ML estimates for materials that may not exist.

ML-r2SCAN with HSE06 band edges predicts that V_Th in La₂O₇Th₂ [Fd3̄m, cubic] (remark: further charges may be stable) has a (+/0) thermodynamic transition level above the valence band edge of 1.4 eV. ML-HSE06 hybrid DFT gives Hᵢ in MoO₆Y₂ [P2/c, monoclinic] (remark: further charges may be stable) a (+/0) thermodynamic transition level above the valence band edge of 3.0 eV. ML-r2SCAN with HSE06 band edges gives N_Ga in GaIn₃N₄ [Pm, monoclinic] (remark: further charges may be stable) a (+/0) thermodynamic transition level above the valence band edge of 1.1 eV. ML-DD-RSH-CAM predicts that La on Hg's site in AgCuHgGeS4 [C2] (remark: further charges may be stable) has a (+/0) thermodynamic transition level above the valence band edge of 1.5 eV. ML-r2SCAN with HSE06 band edges predicts that F on O's site in YScO2(O2) [Cm] (remark: further charges may be stable) has a (+/0) thermodynamic transition level above the valence band edge of 1.8 eV. ML-r2SCAN with HSE06 band edges predicts that v_F in CsF₂O₂V [P2₁, monoclinic] (remark: further charges may be stable) has a (+/0) thermodynamic transition level above the valence band edge of 2.6 eV. ML-HSE06 hybrid DFT predicts that Te_Zn in CdTe₂Zn [P3m1, trigonal] (remark: further charges may be stable) has a (+/0) thermodynamic transition level above the valence band edge of 0.3 eV. ML-DD-RSH-CAM gives interstitial H in HfTiO4 [P-1] (remark: further charges may be stable) a (+/0) thermodynamic transition level above the valence band edge of 4.3 eV. ML-DD-RSH-CAM gives F_O in O₂Ti [P4₂/mnm, tetragonal] (remark: further charges may be stable) a (+/0) thermodynamic transition level above the valence band edge of 3.4 eV. ML-r2SCAN with HSE06 band edges predicts that Na_K in InKNa₂O₁₅Si₆ [Imma, orthorhombic] (remark: further charges may be stable) has a (+/0) thermodynamic transition level above the valence band edge of 1.0 eV. ML-HSE06 hybrid DFT predicts that Hᵢ in Cd₄Se₃Te [P4̄3m, cubic] (remark: further charges may be stable) has a (+/0) thermodynamic transition level above the valence band edge of 1.4 eV. ML-HSE06 hybrid DFT gives Zn_Be in As₆Ba₉BeO₁₉Tl [Cc, monoclinic] (remark: further charges may be stable) a (+/0) thermodynamic transition level above the valence band edge of 0.2 eV. ML-HSE06 hybrid DFT predicts that interstitial O in MgTeO3 [P-31c] (remark: further charges may be stable) has a (+/0) thermodynamic transition level above the valence band edge of 0.7 eV. ML-HSE06 hybrid DFT predicts that N on O's site in Zr3TiO8 [I-42m] (remark: further charges may be stable) has a (+/0) thermodynamic transition level above the valence band edge of 2.0 eV. ML-r2SCAN+rVV10 with HSE06 band edges predicts that Al_Ge in Ge₂MgS₁₄Sm₆ [P3, trigonal] (remark: further charges may be stable; 4f levels left out) has a (+/0) thermodynamic transition level above the valence band edge of 0.3 eV. ML-r2SCAN with HSE06 band edges predicts that Ca_P in AlCa₆P₅ [P6₃/mcm, hexagonal] (remark: further charges may be stable) has a (+/0) thermodynamic transition level above the valence band edge of 1.2 eV. ML-HSE06 hybrid DFT predicts that Cl on O's site in AgAlO2 [R-3m] (remark: further charges may be stable) has a (+/0) thermodynamic transition level above the valence band edge of 2.8 eV. ML-HSE06 hybrid DFT predicts that V_S in Cs₄In₂S₅ [P1̄, triclinic] (remark: further charges may be stable) has a (+/0) thermodynamic transition level above the valence band edge of 1.4 eV. ML-HSE06 hybrid DFT predicts that Pm on Ca's site in CaCo2O4 [Pnma] (remark: further charges may be stable; 4f levels left out) has a (+/0) thermodynamic transition level above the valence band edge of 2.4 eV. ML-r2SCAN+rVV10 with HSE06 band edges predicts that N_Sb in KSb [P2₁/c, monoclinic] (remark: further charges may be stable) has a (+/0) thermodynamic transition level above the valence band edge of 0.2 eV. ML-r2SCAN with HSE06 band edges gives Mg on Ga's site in GaSb [F-43m] (remark: further charges may be stable) a (+/0) thermodynamic transition level above the valence band edge of 0.0 eV. ML-r2SCAN+rVV10 with HSE06 band edges gives vanadium replacing tellurium in Ba₂OTe [P4/nmm, tetragonal] (remark: further charges may be stable) a (+/0) thermodynamic transition level above the valence band edge of 1.7 eV. ML-r2SCAN+rVV10 with HSE06 band edges predicts that Ir_Y in MgSe₄Y₂ spinel (remark: further charges may be stable) has a (+/0) thermodynamic transition level above the valence band edge of 0.7 eV.